ML estimates for materials that may not exist (not simulated directly).

With ML-r2SCAN+rVV10, we obtain for the MoMnTeO₆ homobilayer (remark: this method failed a lab check) a work of adhesion of 0.541 J/m2. Calculations on nickel at the niobium position (NiNb) in double perovskite Sr₂DyNbO₆ with ML-DFT-HSE06 (remark: further charges may be stable; 4f levels left out) yield an acceptor level (-/0) above E_v of 1.01 eV. With an ML model of a dielectric-dependent hybrid+SOC, we obtain for a K₀.₅Na₀.₅TaO₃/Ba₀.₅Ca₀.₅ZrO₃ heterostructure on a (001) Ba₀.₅Pb₀.₅HfO₃ substrate (remark: this method failed a lab check) a VBO (K₀.₅Na₀.₅TaO₃ − Ba₀.₅Ca₀.₅ZrO₃) of 0.53 eV. With ML-r2SCAN+rVV10, we obtain for melt-quenched amorphous Al₀.₂₈B₀.₂₇Si₀.₂₅P₀.₂O₁.₈₂₅ (remark: a learned potential made the glass) a ΔE_f of -2.78 eV atom⁻¹. With ML-r2SCAN+rVV10, we obtain for Ti₃AsN (space group Cmmm, #65) an estimated E_gap of 0.00 eV. Calculations on melt-quenched amorphous Hf₀.₅₆Mg₀.₂₁La₀.₁₄Sr₀.₀₉O₁.₆₃ with ML-DFT-r2SCAN (remark: a learned potential made the glass) yield a DC dielectric constant of 18.0. With ML-DFT-r2SCAN, we obtain for CaTiWO₆ (310) (space group Pna2₁, #33) an ionization potential of 6.99 eV. Calculations on magnesium at the yttrium position (MgY) in Y₂TiO₅ (space group Pnma, #62) (at the allowed chemical potentials that minimize its formation energy) with ML-r2SCAN with HSE06 band edges (remark: further charges may be stable) yield an energy of defect formation with the Fermi level at the gap centre of 1.02 eV. With ML-r2SCAN+U, we obtain for FeVMoO₇ (space group P1̄, #2) (at a temperature of 300 K) a lattice thermal conductivity κ_l in the absence of isotopic disorder of 1.46 W/(m K). Calculations on Mg3NiSb (space group P2) with ML-DFT-PBEsol yield an electrical resistivity at 300 K of 45.9 μΩ·cm. With ML-HSE06+SOC, we obtain for an In₀.₂₅Ga₀.₇₅As/AlAs₀.₇₅Sb₀.₂₅ heterostructure on a (001) In₀.₅Al₀.₅As substrate (remark: this method failed a lab check) a CBO (AlAs₀.₇₅Sb₀.₂₅ − In₀.₂₅Ga₀.₇₅As) of 0.64 eV. With ML-DFT-r2SCAN, we obtain for a neutral missing nitrogen atom (VN) in ScInHf₂N₂ (space group P6₃/mmc, #194) (nitrogen-rich environment) a defect formation enthalpy ΔH_f of 4.55 eV.